Surrogate-model predictions

[ML-estimated HSE06] beta-SiC, Au on C's site next to Zn on C's site (remark: shallow levels aren't counted): ε(+1/0) above the valence band maximum = 0.74 eV
[ML-HSE06] monoclinic HfO2 (P21/c), substitutional Cd on the Hf site next to the H interstitial: binding energy with the Fermi level at mid-gap = 1 eV
[estimated HSE06] α-Al2O3, Si substituting for Al next to a Sn atom occupying an Al site: association energy for Si_Al(-3) + Sn_Al(-1) → Si_Al–Sn_Al(-4) = 0.44 eV